Machine-learning estimates, not calculations

[ML-predicted r2SCAN+rVV10] Ba5Ta4O15(0001) [P-3m1] with a Cu(111) [Fm-3m] overlayer (remark: this method failed a lab check: work of separation): interfacial work of separation = 0.47 J m⁻²
[ML-predicted r2SCAN+rVV10] Fd-3m HfMo2(111) on Pa-3 RuTe2(100) (remark: this method failed a lab check: work of separation): interfacial work of separation = 2.88 J m⁻²